formula & space group & case & functional & remark & result \\
\hline
Tl(0001) on ZnF$_{2}$(110) & - & - & ML-r2SCAN+rVV10 & this method failed a lab check & interfacial work of separation 0.5 J m-2 \\
tetragonal MoO$_{2}$(100)/cubic La$_{2}$Zr$_{2}$O$_{7}$(110) interface & - & - & ML-r2SCAN+rVV10 with HSE06 band edges & this method failed a lab check & n-type SBH 3.0 eV \\
V$_{3}$B$_{2}$ contact to 6H-SiC(0001) & - & - & ML-r2SCAN & - & specific interfacial energy 2.7 J m-2 \\
KLiMn2Si4O12 & C2/m & - & ML-r2SCAN+U & - & heat of formation -2.7 eV per atom \\
cubic In$_{2}$NTi$_{3}$ & P4$_{1}$32, cubic & - & ML-r2SCAN & - & bulk modulus B$_{0}$ 138 GPa \\
Cd3ZnS4 & P-43m & Fe on Cd's site & ML-HSE06 & further charges may be stable & (+/0) thermodynamic transition level above the valence band edge 0.7 eV \\
LaLu3O6 & C2 & La and Lu on each other's sites, charge: 0 & ML-r2SCAN & - & antisite pair formation energy (nearby sites) -0.1 eV \\
tetragonal Mn$_{2}$O$_{4}$Rh & I4/mmm, tetragonal & (001)-oriented surface & ML-r2SCAN & - & surface energy σ 0.9 J m-2 \\
amorphous Ti71La26Ta3 oxide & - & - & ML-r2SCAN+rVV10 & a learned potential made the glass & dens. 4.9 g/cc \\
Ga$_{0.375}$In$_{0.625}$As–In$_{0.4375}$Al$_{0.4375}$Ga$_{0.125}$As heterointerface, strained to InP (001) & - & - & ML-HSE06 with spin–orbit coupling & this method failed a lab check & ΔE$_{v}$ (In$_{0.625}$Ga$_{0.375}$As relative to In$_{0.4375}$Al$_{0.4375}$Ga$_{0.125}$As) 0.3 eV \\
Ba$_{3}$V/a-HfO$_{2}$ & - & - & ML-r2SCAN & a learned potential made the glass; this method failed a lab check & effective gate work function φ$_{m}$,eff 3.3 eV \\
AgMg(110) on TiO2(100) (rutile structure) & - & - & ML-r2SCAN+rVV10 with HSE06 band edges & - & n-type SBH 0.3 eV \\
Zr$_{5}$Ge$_{3}$ contact to β-Ga$_{2}$O$_{3}$(001) & - & - & ML-r2SCAN with HSE06 band edges & this method failed a lab check & n-type SBH 0.0 eV \\
ZnS0.0625Se0.8125Te0.125/AlAs on GaAs(110) & - & - & ML-HSE06 with spin–orbit coupling & this method failed a lab check & ΔE$_{v}$ (ZnS$_{0.0625}$Se$_{0.8125}$Te$_{0.125}$ relative to AlAs) -0.3 eV \\
a-La$_{2}$O$_{3}$–MgO (37 mol% La$_{2}$O$_{3}$, 63 mol% MgO) & - & - & ML-r2SCAN & a learned potential made the glass & ε(0) 21 \\
orthorhombic AsO$_{4}$Rh & Cmcm, orthorhombic & (112)-oriented surface, from the bulk band edges & ML-HSE06 & - & IP 7.8 eV \\